Learned estimates of DFT results for materials that may not exist:

[ML-r²SCAN] GdAg₂BiO₄ in No. 164: mh* = 1.6 mₑ
[ML-r2SCAN+rVV10] PrSeBr in No. 14: mh* = 0.9 mₑ